A fitted model's guesses (not first-principles results):

At the ML-r2SCAN level, CaSb₂Ga₂ (#12) shows a Fermi-level density of states of 0.0279 per eV per atom.
At the ML-r²SCAN+U level, Ni3H5F (Pmn21) shows a Fermi-level density of states of 0.175 per eV per atom.
At the ML-r2SCAN level, Mn₂Ta₃ (#139) shows a Fermi-level density of states of 0.344 per eV per atom.
According to ML-r2SCAN, PtV₃Hf₂ (#166) has a Fermi-level density of states of 0.74 per eV per atom.
At the ML-r2SCAN level, Zn₃Mg₄Sb (#123) shows a Fermi-level density of states of 0.306 per eV per atom.
According to ML-r2SCAN, RuMg₂La₄Sr₂O₁₂ (#129) has a Fermi-level density of states of 0.0679 per eV per atom.
At the ML-r2SCAN level, Rh₄Ru₃FeDy₄Ca₂ (#191) shows a Fermi-level density of states of 0.534 per eV per atom.
According to ML-r2SCAN, MoVLa (#74) has a Fermi-level density of states of 0.98 per eV per atom.
At the ML-r2SCAN level, Ni₃In₂AlMg₁₂ (#148) shows a Fermi-level density of states of 0.351 per eV per atom.
According to ML-r2SCAN, Sc₃CSe₃ (#11) has a Fermi-level density of states of 0.287 per eV per atom.
At the ML-r2SCAN level, ZrNiAuPu (F-43m) shows a Fermi-level density of states of 0.96 per eV per atom.
At the ML-r2SCAN level, Rh₇RuGa₇ZnBa₂ (#99) shows a Fermi-level density of states of 0.348 per eV per atom.
At the ML-r2SCAN level, La3Ni3Si (Imm2) shows a Fermi-level density of states of 0.81 per eV per atom.
At the ML-r2SCAN level, Fe₃Al₂Si₄ (#64) shows a Fermi-level density of states of 0.240 per eV per atom.
At the ML-r²SCAN+rVV10 level, Bi₃Ni₄La₄Sb₅ (#115) shows a Fermi-level density of states of 0.603 per eV per atom.
At the ML-r2SCAN level, MnRhRuSi (#216) shows a Fermi-level density of states of 0.419 per eV per atom.
According to ML-r2SCAN, Ni₄GeSi (#99) has a Fermi-level density of states of 0.210 per eV per atom.
At the ML-r2SCAN level, Cu2TiAl (F-43m) shows a Fermi-level density of states of 0.462 per eV per atom.
At the ML-r2SCAN level, Co₄MnRu₃ (#139) shows a Fermi-level density of states of 0.79 per eV per atom.
At the ML-r2SCAN level, Ca30Mg2Mn4Ga11 (R-3m) shows a Fermi-level density of states of 0.419 per eV per atom.
According to ML-r2SCAN, Sc₆PdS₄ (#83) has a Fermi-level density of states of 0.531 per eV per atom.
At the ML-r2SCAN level, Y₂Zr (#194) shows a Fermi-level density of states of 0.92 per eV per atom.
At the ML-r²SCAN+rVV10 level, Yb₂K₂AsP (#70) shows a Fermi-level density of states of 0.375 per eV per atom.
At the ML-r2SCAN level, SnZn₂Mg (#225) shows a Fermi-level density of states of 0.298 per eV per atom.
According to ML-r2SCAN, LuInSnGe (Pmmm) has a Fermi-level density of states of 0.434 per eV per atom.
At the ML-r2SCAN level, Hf₂MgY (#143) shows a Fermi-level density of states of 0.79 per eV per atom.
At the ML-r2SCAN level, Tb2Pr3NiSb3 (P2) shows a Fermi-level density of states of 0.713 per eV per atom.
According to ML-r²SCAN+rVV10, ScCaP (#139) has a Fermi-level density of states of 0.509 per eV per atom.
At the ML-r2SCAN level, PtFeMn₂C (#123) shows a Fermi-level density of states of 0.409 per eV per atom.
According to ML-r2SCAN, TiCo2Zn (Fm-3m) has a Fermi-level density of states of 0.378 per eV per atom.
At the ML-r2SCAN level, Al₃Mg₂RhNi₃ (#189) shows a Fermi-level density of states of 0.424 per eV per atom.
At the ML-r2SCAN level, CdPd₄KB₂ (#146) shows a Fermi-level density of states of 0.385 per eV per atom.